Machine-learning estimates, not calculations

We ran ML-HSE06 on vacancy-mediated germanium diffusion in ZnSe (F-43m) (zinc-blende, on Zn's site, paired with a vacancy of Zn, charge 0) and found that its diffusion barrier is 1.87 eV.
We ran ML-estimated HSE06 on Hf(i) in charge state +4 in LiTaO3 (rhombohedral) and found that its migration barrier is 2.45 eV.
We ran ML-predicted HSE06 on Ga substituting for P directly beside the Ni_i defect in zinc-blende InP (remark: shallow levels aren't counted) and found that its +1/0 charge-state transition energy above the VBM is 0.45 eV.
We ran ML-predicted HSE06 on La on Hf's site next to Zr on Hf's site in hafnon, HfSiO4 and found that its pair binding energy (La_Hf(+1) + Zr_Hf(0) → La_Hf–Zr_Hf(+1)) is -0.03 eV.
When arsenic replacing an aluminum atom paired with calcium substituting for aluminum in α-Al2O3 is calculated with estimated HSE06 (remark: shallow levels aren't counted), the transition level below conduction band (+1/-1) is 3.79 eV.
We ran ML-estimated HSE06 on Ge on the La sublattice adjacent to Te at a site normally held by O in hexagonal La2O3 (P-3m1) and found that its neutral binding energy is 1.37 eV.
We ran ML-predicted HSE06 on the N_O-K_i complex in monoclinic Ga2O3 and found that its defect-pair binding energy for N_O(-1) + K_i(+1) → N_O–K_i(0) is 0.54 eV.
When Mg on Si's site next to interstitial vanadium (V, which isn't a vacancy) in diamond cubic Si (Fd-3m) is calculated with ML-HSE06, the binding energy (positive if they attract) (between neutral defects) is 2.58 eV.
When C on interstitial sites with charge +4 in GeO2 (α-quartz) is calculated with ML-predicted r2SCAN, the migration barrier is 1.34 eV.
When N on the O sublattice and a single Cd atom replacing Zr on neighbouring sites in monoclinic ZrO2 is calculated with surrogate HSE06, the energy released by the reaction Cd_Zr(-2) + N_O(+2) → Cd_Zr–N_O(0) is 1.56 eV.
When the 1NN complex of the Si_O substitutional defect with the Mg-on-In substitution in crystalline InGaZnO4, with Ga and Zn ordered in rows is calculated with surrogate HSE06, the complex binding energy for total charge +3 is 2.13 eV.
We ran surrogate HSE06 on a copper interstitial beside a scandium atom occupying a silicon site in 4H-SiC (P63mc) (remark: shallow levels aren't counted) and found that its (+1/0) level measured from the valence band maximum is 0.19 eV.